Estimated by a model fitted to DFT

{"formula": "α-quartz SiO2", "case": "aluminum replacing a silicon atom paired with yttrium at a silicon site", "xc": "surrogate HSE06", "binding energy associated with Al_Si(+1) + Y_Si(+1) → Al_Si–Y_Si(+2) [eV]": 1.41}
{"formula": "monoclinic ZrO2", "case": "interstitial Li directly beside the Fe-on-Zr substitution", "xc": "estimated HSE06", "defect-pair binding energy for Fe_Zr(-2) + Li_i(+1) → Fe_Zr–Li_i(-1) [eV]": 1.03}
{"formula": "InGaZnO4", "sg": "P2/m", "case": "V_In defect with B at a site normally held by In as its nearest neighbour, an ordered alloy", "xc": "estimated HSE06", "complex binding energy for total charge 0 [eV]": 0.74}
{"formula": "4H-SiC", "case": "substitutional Sc on the Si sublattice paired with Zr substituting for C", "xc": "ML-HSE06", "Fermi-level-dependent binding energy at mid-gap [eV]": 0.82}
{"formula": "wurtzite GaN", "sg": "P63mc", "case": "Ga atom at an interstitial site paired with an extra, interstitial Li atom", "xc": "ML-predicted HSE06", "binding energy with the Fermi level at the conduction band's bottom [eV]": 0.39}
{"formula": "monoclinic HfO2", "sg": "P21/c", "case": "Li_i defect with one N atom in an interstitial position as its nearest neighbour", "xc": "ML-predicted HSE06", "pair binding energy for a Fermi level at the conduction band's bottom [eV]": 0.75}
{"formula": "beta-Ga2O3", "case": "1NN complex of substitutional Zn on the Ga site with the Cr interstitial", "xc": "ML-HSE06", "binding energy in the neutral charge state [eV]": 3.55}
{"formula": "C", "sg": "Fd-3m", "case": "nearest-neighbor pair of a Se_C substitution and a Be atom occupying a C site", "xc": "ML-HSE06", "binding energy for E_F pinned at the valence band's top [eV]": 2.89}